crystal & space group & system & functional & remark & result \\
\hline
hexagonal Mg (10-11)/MoSi2-type OsAl$_2$ (001) interface & - & - & ML-r²SCAN+rVV10 & this method failed a lab check & ideal work of separation (W$_{sep}$) 1.92 J/m2 \\
Ag$_2$Mn$_3$(P$_2$O$_7$)$_2$ & No. 2 & (001) face, from the bulk band edges & ML-HSE06 & - & valence band maximum below the vacuum level 6.96 eV \\